At the ML-r2SCAN level, FeNi3Ta (C2/c) shows a plasma frequency of 3.06 eV.
At the ML-r²SCAN+rVV10 level, Ca3LaIn16Au12 (C2/m) shows a plasma frequency of 4.11 eV.